Predictions of a model fitted to DFT for known or invented materials (not calculations):

InAs(110) [F-43m] deposited on TiPtSn(100) [F-43m] by ML-r²SCAN+rVV10 with HSE06 band edges => valence band offset Ev(InAs) − Ev(TiPtSn) -0.29 eV
Si(100) [Fd-3m] deposited on InGaP2(001) [P-4m2] [zincblende (100)] by ML-r²SCAN+rVV10 with HSE06 band edges => valence band offset Ev(Si) − Ev(InGaP2) 0.33 eV
RuSe2(100) [Pa-3] deposited on Sc2Se3(001) [Fddd] by ML-r²SCAN+rVV10 with HSE06 band edges => valence band offset Ev(RuSe2) − Ev(Sc2Se3) -0.33 eV
SiS2(110) [Ibam] deposited on SrZrO3(010) [Pnma] by ML-r²SCAN+rVV10 with HSE06 band edges => valence band offset Ev(SiS2) − Ev(SrZrO3) -0.83 eV
Si(111) [Fd-3m] deposited on Te(10-10) [P3_121] by ML-r²SCAN+rVV10 with HSE06 band edges => valence band offset Ev(Si) − Ev(Te) -0.60 eV
InS(010) [Pnnm] deposited on NaInSe2(10-14) [R-3m] by ML-r²SCAN+rVV10 with HSE06 band edges => valence band offset Ev(InS) − Ev(NaInSe2) 0.34 eV
Bi2TeO6(010) [Cmce] deposited on BaTiO3(100) [P4mm], lattice match 2 by ML-r²SCAN+rVV10 with HSE06 band edges => valence band offset Ev(Bi2TeO6) − Ev(BaTiO3) -0.02 eV
LaN(100) [Fm-3m] deposited on InP(111)A [F-43m], lattice match 3 by ML-r²SCAN+rVV10 with HSE06 band edges => valence band offset Ev(LaN) − Ev(InP) -0.31 eV
Ba2ZrS4(001) [I4/mmm] deposited on Sr4P2O(001) [I4/mmm] by ML-r²SCAN+rVV10 with HSE06 band edges => valence band offset Ev(Ba2ZrS4) − Ev(Sr4P2O) -1.07 eV
PbBr2(100) [Pnma] deposited on NaScO2(10-14) [R-3m], lattice match 2 by ML-r²SCAN+rVV10 with HSE06 band edges => valence band offset Ev(PbBr2) − Ev(NaScO2) -0.89 eV
Pnma YAlO3(001) on R-3m Ba2NF(10-14) by ML-r²SCAN+rVV10 with HSE06 band edges => valence band offset Ev(YAlO3) − Ev(Ba2NF) -2.87 eV
Sn2S3(001) [Pnma] deposited on SiC(110) [F-43m] by ML-r²SCAN+rVV10 with HSE06 band edges => valence band offset Ev(Sn2S3) − Ev(SiC) 1.16 eV